These calculated values have been blurred a little, so none is exact

At the approximate DFT-HSE06 level, N(i)–Cl(C) in 4H-SiC (remark: N_i can rearrange into a lower defect) shows a binding energy (positive if they attract) (Cl_C(0) + N_i(-1) → Cl_C–N_i(-1)) of 2.49 eV.